Compound  Space group  Method  Remark  Highest zone-center phonon [cm⁻¹]
monoclinic Ir<sub>2</sub>SrSn<sub>3</sub>O<sub>9</sub>  C2/c  ML-r2SCAN  without LO-TO splitting  709